These notes report only estimates from a machine-learned model of what the named methods would give, not calculations or measurements. Some random noise has been added.

With ML-estimated r2SCAN, the segregation energy (minimum dopant energy over interface sites minus its energy within the semiconductor) for an interface between ZrRh3 and Si(001) containing one C atom in place of a host Si atom (remark: an idealized interface) is -1.0 eV.
With exchange and correlation described by ML-estimated HSE06, the pairwise binding energy for the 1NN complex of Ba substituting for Si with a single Ba atom replacing Si in SiGe, ordered as zinc blende (the real alloy is random) (remark: all defects neutral) is 1.7 eV.
Estimated binding energy (separated minus paired, all defects neutral) for a pair of adjacent defects in fluorite CaF2 comprising Bi on the F sublattice and interstitial Cl (ML-estimated HSE06): about 4.3 eV.
Based on ML-estimated r2SCAN+rVV10, the relaxed interfacial work of separation for an interface holding H impurities at 1.2e15 cm⁻² between CuPd(110) and X1 oxyorthosilicate-type La2SiO5(-101) (remark: this method failed a lab check: a work of adhesion's change between two substrates) is estimated at about 1.0 J/m².
Note on P on the As sublattice directly beside Hf occupying one Al site in zinc-blende AlAs (remark: all defects neutral): pairwise binding energy with ML-estimated HSE06 is 0.6 eV.
ML-estimated HSE06 puts the pair binding strength (energy by which the neutral pair lies below its separate neutral constituents) for a single Re atom replacing Ga immediately neighbouring Co on the Ga sublattice in GaAs (F-43m) at 0.6 eV.
What does ML-estimated HSE06 give for the neutral-pair binding energy (positive when the pair is more stable than its separate neutral parts) of the Na_i defect in the first coordination shell of substitutional F on the N site in GaN? 1.5 eV.
The table lists the ML-estimated r2SCAN+rVV10 relaxed separation work (lower of the values for leaving the impurity on the film or on the substrate) for a film of TiN(001) on Ti-ended 312 MAX-type Ti3AlC2(0001) with Mg at a coverage of 0.41 ML at the interface (remark: this method has passed no lab check, and failed one on pairs that react) as about 1.82 J/m².
